SrMgOS (space group No. 129), T/K = 300 by ML-r2SCAN -> lattice thermal conductivity along the c axis 4 W m⁻¹ K⁻¹
Mn8Tl15Cl31 (space group No. 55), T/K = 300 by ML-r2SCAN+U -> lattice thermal conductivity along the c axis 0.4 W m⁻¹ K⁻¹
Sr2YCoO5 (space group No. 4), T/K = 300 by ML-r2SCAN+U -> lattice thermal conductivity along the c axis 1.4 W m⁻¹ K⁻¹
SrPr2PdO5 (space group P4/mbm), at 300 K by ML-r2SCAN -> lattice thermal conductivity along the c axis 2.5 W m⁻¹ K⁻¹
KBaBiWO6 (space group No. 8), T/K = 300 by ML-r2SCAN+U -> lattice thermal conductivity along the c axis 1.2 W m⁻¹ K⁻¹
AsOBr (space group No. 9), T/K = 300 by ML-r2SCAN+rVV10 -> lattice thermal conductivity along the c axis 1.0 W m⁻¹ K⁻¹
VAs2Se7 (space group No. 15), T/K = 300 by ML-r2SCAN+U -> lattice thermal conductivity along the c axis 0.8 W m⁻¹ K⁻¹
KNiIO6 (space group No. 12), T/K = 300 by ML-r2SCAN -> lattice thermal conductivity along the c axis 2.4 W m⁻¹ K⁻¹
Ag2CdSiTe4 (space group Pmn21), at 300 K by ML-r2SCAN+rVV10 -> lattice thermal conductivity along the c axis 0.7 W m⁻¹ K⁻¹
Ba3AsN (space group No. 62), T/K = 300 by ML-r2SCAN -> lattice thermal conductivity along the c axis 0.9 W m⁻¹ K⁻¹
Sr2RaAlO4F (space group Fmmm), at 300 K by ML-r2SCAN -> lattice thermal conductivity along the c axis 2.4 W m⁻¹ K⁻¹
K7Mo3O13 (space group P1), at 300 K by ML-r2SCAN+U -> lattice thermal conductivity along the c axis 0.6 W m⁻¹ K⁻¹
AcYO3 (space group No. 62), T/K = 300 by ML-r2SCAN -> lattice thermal conductivity along the c axis 2.1 W m⁻¹ K⁻¹
CaGa2O4 (space group No. 66), T/K = 300 by ML-r2SCAN -> lattice thermal conductivity along the c axis 4 W m⁻¹ K⁻¹
CaMg2Se3 (space group No. 139), T/K = 300 by ML-r2SCAN+rVV10 -> lattice thermal conductivity along the c axis 2.9 W m⁻¹ K⁻¹
AlBN2 (space group I-42d), at 300 K by ML-r2SCAN -> lattice thermal conductivity along the c axis 106 W m⁻¹ K⁻¹
Na3CrCl6 (space group P-31c), at 300 K by ML-r2SCAN+U -> lattice thermal conductivity along the c axis 0.9 W m⁻¹ K⁻¹
CaLa2Se4 (space group Pnma), at 300 K by ML-r2SCAN -> lattice thermal conductivity along the c axis 1.3 W m⁻¹ K⁻¹
Cs2Gd6N2Te7 (space group C2/m), at 300 K by ML-r2SCAN+rVV10 -> lattice thermal conductivity along the c axis 0.7 W m⁻¹ K⁻¹
DyYO3 (space group No. 62), T/K = 300 by ML-r2SCAN -> lattice thermal conductivity along the c axis 1.4 W m⁻¹ K⁻¹
Li2BaGeS4 (space group I-42m), at 300 K by ML-r2SCAN -> lattice thermal conductivity along the c axis 3.2 W m⁻¹ K⁻¹
CdGaSbS (space group No. 160), T/K = 300 by ML-r2SCAN+rVV10 -> lattice thermal conductivity along the c axis 11 W m⁻¹ K⁻¹
NaZn(CO3)(OH) (space group No. 31), T/K = 300 by ML-r2SCAN -> lattice thermal conductivity along the c axis 1.7 W m⁻¹ K⁻¹
NdCrS3 (space group No. 14), T/K = 300 by ML-r2SCAN -> lattice thermal conductivity along the c axis 4 W m⁻¹ K⁻¹